These calculated values have been blurred a little, so none is exact.

We report the approximate HSE06 metastable (−/2−) double acceptor level below the conduction band for a defect pair of Sc replacing Si and an interstitial H atom in 4H-carborundum as 1.65 eV.
[approximate PBE0] The (−/2−) double acceptor level above the valence band for a defect pair of O replacing N and O replacing N in h-boron nitride (P63/mmc) (remark: the host may rearrange around O_N–O_N(-2)) is about 5.68 eV.
Estimated Eb for neutral pair from neutral constituents (positive = bound) for a defect pair of Al replacing Zn and Cu replacing Zn in zincite (zinc monoxide) (approximate HSE06): about -0.42 eV.
For Zr on Hf's site next to interstitial O in HfO2 (Pca21) (remark: the host may rearrange around Zr_Hf–O_i(+2)), we find the approximate HSE06 metastable (2+/+) double donor level below the conduction band to be 5.17 eV.
For the Ga0.0625Al0.9375P/Ga0.75Al0.25P interface on a (110) Al0.9375Ga0.0625P substrate, we find the approximate HSE06 + spin-orbit coupling valence-band offset (Al0.9375Ga0.0625P minus Al0.25Ga0.75P) to be about -0.23 eV.
In this work, the valence-band offset (In0.3125Ga0.6875Sb minus In0.25Al0.75Sb) for the Ga0.6875In0.3125Sb/Al0.75In0.25Sb interface on a (110) In0.25Al0.75Sb substrate at the approximate HSE06 + spin-orbit coupling level is about 0.4 eV.
For a system consisting of a defect pair of F replacing O and N replacing O in HfO2 (hafnium(IV) oxide) (Pca21), the approximate HSE06 Eb for F_O^• + N_O^••• -> (F_O–N_O)^•••• (positive = bound) is -0.33 eV.
As for the Co(O) alloy at 750 K, the GB segregation free energy with approximate r2SCAN comes out at about -1.16 eV.
The approximate r2SCAN value of the Eb for Ti_Hf′ + H_i^• -> (Ti_Hf–H_i)^× (positive = bound) for Ti on Hf's site next to interstitial H in HfO2 (Pca21) is 0.89 eV.
The approximate PBE0 result for the (2+/+) double donor level above the valence band of a defect pair of N replacing O and Ti replacing Hf in HfSiO4 (hafnium(IV) silicate) (I41/amd) is about 1.5 eV.
Property: interface segregation energy with respect to a bulk-like site in Al0.25Ga0.75As; system: Be replacing Al or Ga at the interface of Al0.25Ga0.75As grown on GaAs(001) (2D concentration of 1.56×10¹⁴ atoms per cm²); approximate r2SCAN value: about -0.06 eV.
With exchange and correlation described by approximate r2SCAN+rVV10, the energy per unit area to separate the interface into unrelaxed slabs for PtTe/1L MoSi2N4 is 0.5 J m-2.
We report the approximate r2SCAN interface segregation energy with respect to a bulk-like site in Si0.5Ge0.5 for the Si0.5Ge0.5/Si(110) heterojunction with O incorporated interstitially at the interface (2D concentration of 1.19×10¹⁴ atoms per cm²) (remark: the alloy is an ordered stand-in) as 0.1 eV.
